Learned estimates of DFT results for possibly hypothetical materials

ML-DFT-r2SCAN predicts that AgSr3SbO6 [R-3c, No. 167] has a static permittivity of 13.2.
ML-r2SCAN+U and PBEsol+U gives Mn3Fe2Si6Pd4O24 [P63/m, No. 176] a static permittivity of 11.9.